All values below are estimates from a machine-learned model of what the named method would give, not calculations or measurements. Some random noise has been added.

The estimated r2SCAN functional places the relaxed work of separation (cost per unit area of detaching the film, with the impurity on the more favourable face) for the Sr(001)/orthorhombic perovskite-type LaScO3(100) interface with B at a coverage of 2.12 ML (remark: not checked against measurements) at 0.5 J/m2.
The estimated r2SCAN functional places the work of separation (relaxed separated slabs minus the joined interface, per unit area, with the impurity on its preferred side) for IrO2(101) (rutile structure) coated with Ir(001), with a sheet density of 7.5e14 O atoms per cm² at the boundary (remark: not checked against measurements) at about 1.2 J/m2.
Next is a layer of Sc(0001) on a substrate of Si2N2O(110) (sinoite structure) with 13.9 atoms of F per square nanometre sandwiched between them (remark: this method failed its lab check), where estimated r2SCAN+rVV10 puts the interfacial work of separation (both surfaces relaxed, impurity retained by the one that binds it more strongly) at about 1.6 J/m2.
The estimated r2SCAN data give the interfacial work of separation (both surfaces relaxed, impurity retained by the one that binds it more strongly) for the Zn(0001)/Li2O(110) (antifluorite structure) interface after the addition of 11.9 atoms of B per square nanometre (remark: not checked against measurements) as 0.9 J/m2.
In this work, the work of separation (relaxed, with the impurity staying on whichever surface gives the lower energy) for an overlayer of CuAu(101) on cuprite-type Cu2O(111) with Zr at a dose of 1.2e15 cm^-2 at the buried interface (remark: this method failed a lab check: a work of adhesion's change between two substrates) at the estimated r2SCAN+rVV10 level is 2.5 J/m².
In the case of K(110) deposited over 2.00 ML of H on B-ended Ta2B(001) (CuAl2 structure) (remark: this method has passed no lab check, and failed one on pairs that react), the work of separation (relaxed separated slabs minus the joined interface, per unit area, with the impurity on its preferred side) from estimated r2SCAN+rVV10 is 1.0 J/m2.
We consider the Cr(110)/NaF(001) (rock salt structure) boundary decorated with Cl impurities at 3.2e14 cm⁻² (remark: this method failed a lab check: a work of adhesion's change between two substrates), for which the estimated r2SCAN+rVV10 relaxed work of separation (impurity left on the energetically preferred surface) is about 0.4 J/m2.
